Estimated by a model fitted to DFT

We ran surrogate HSE06 on a single O vacancy in the first coordination shell of Br on the O sublattice in monoclinic HfO2 (P21/c) (remark: shallow levels aren't counted) and found that its +2/+1 charge-state transition energy above the VBM is 3.9 eV.

When Bi on the Ge site next to a Sb atom occupying a Si site in SiGe, ordered as zinc blende (the real alloy is random) is calculated with ML-predicted HSE06, the binding energy evaluated at the valence band's top is -0.43 eV.

When the Fe_i defect and the C-on-O substitution side by side in hexagonal La2O3 is calculated with estimated HSE06, the pair binding energy at total charge -2 is 0.65 eV.

When Al on Zr's site next to interstitial Ni in monoclinic ZrO2 is calculated with ML-estimated HSE06 (remark: shallow levels aren't counted), the +1/0 ionization level above the VBM is 2.44 eV.